According to ML-r²SCAN, Ti5VN8 in F-43m has a plasma frequency ωp of 1.83 eV.

According to ML-r²SCAN, CaZn10In3Pd3Au2 in I-4m2 has a plasma frequency ωp of 4.80 eV.

According to ML-r²SCAN, MnNi7 in P4/mmm has a plasma frequency ωp of 5.98 eV.

At the ML-r²SCAN level, LaY3Si4Ir4 in Pm shows a plasma frequency ωp of 3.00 eV.